Approximate values: calculated results with some random noise added.

Property: electron barrier; system: HfC in contact with GaSb (110) (remark: this method failed a lab check: a barrier's change between two contacts on one III–V crystal; this method failed a lab check: a barrier's change between two nitrides or other such compounds on Si or Ge); approximate r²SCAN with HSE06 band edges value: 0.44 eV.
In this work, the electron barrier for Au₂Ga in contact with InAlP₂ (001) (remark: this method failed its lab check) at the approximate r²SCAN with HSE06 band edges level is 0.79 eV.
In the approximate r²SCAN+rVV10 with HSE06 band edges description of a hexagonal TaB₂ (101̄2) contact on cubic PbTiO₃ (100) (remark: this method failed a lab check: a barrier's change between two metals on one substrate), the electron barrier is 0.2 eV.
The table lists the approximate r²SCAN+rVV10 with HSE06 band edges electron barrier for a tetragonal TaO₂ (110) contact on rhombohedral KSmS₂ (0001) (remark: this method failed a lab check: a barrier's change between two metals on one substrate; 4f levels left out) as 2.8 eV.
With the approximate r²SCAN+rVV10 with HSE06 band edges functional, the electron barrier for K (110)/SrF₂ (111) (fluorite type) works out to about 2.0 eV.
Based on approximate r²SCAN+rVV10 with HSE06 band edges, the electron barrier for a tetragonal Ta₃B₂ (100) contact on orthorhombic RuP₂ (001) (remark: this method failed a lab check: a barrier's change between two metals on one substrate) is estimated at 0.73 eV.
Note that the approximate r²SCAN with HSE06 band edges electron barrier for TiGe₂ in contact with diamond (100) (remark: this method failed its lab check) is 3.4 eV.
For RhBi in contact with 6H-SiC (0001̄) (remark: this method failed its lab check), the approximate r²SCAN with HSE06 band edges electron barrier is 1.9 eV.
In the case of the InAlAs₂–amorphous SiO₁.₂₂N₀.₅₂ interface (remark: a learned potential made the glass; this method failed its lab check), the electron barrier from approximate r²SCAN with hybrid band edges is about 2.36 eV.
Using approximate r²SCAN+rVV10 with HSE06 band edges, we find that the electron barrier for P21/c MoO2(10-1) on R-3m Sb2Te3(0001) (remark: this method failed a lab check: a barrier's change between two metals on one substrate) is -0.28 eV.
Applied to the 4H-SiC–amorphous Mg₂Sc₂O₅ interface (remark: a learned potential made the glass; this method failed a lab check: barrier for electrons), approximate r²SCAN with hybrid band edges gives the electron barrier as 0.40 eV.
